Estimated by a model fitted to DFT

Compound & Symmetry & System & Theory & Result \\
\hline
polar orthorhombic HfO$_{2}$ & - & phosphorus–vacancy pair moving on the oxygen sublattice, q = -1 & estimated HSE & migration barrier 2.94 eV \\
4H-SiC & - & diffusion of interstitial vanadium, q = -1 & estimated HSE & migration barrier 2.87 eV \\
wurtzite GaN & P63mc & Hf on Ga's site next to W on Ga's site & ML-estimated HSE & binding energy of the complex (positive if bound) for Hf$_\text{Ga}^{•}$ + W$_\text{Ga}^{•••}$ -> (Hf$_\text{Ga}$–W$_\text{Ga}$)$^{••••}$ -1.34 eV \\